Machine-learning estimates, not calculations

compound	case	method	result
fluorite CaF2	Mn–S complex (Mn_i–S_F)	ML-estimated HSE	binding energy (positive if they attract) (S_F(+3) + Mn_i(+3) → S_F–Mn_i(+6)) -2.08 eV
alpha-quartz GeO2	C–Ti complex (C_i–Ti_Ge)	ML-HSE	binding energy (positive if they attract) (Ti_Ge(0) + C_i(-2) → Ti_Ge–C_i(-2)) 0.9 eV